Mn4NC2As in P-6m2 / ML-r2SCAN / elastic tensor component C<sub>12</sub> 109 GPa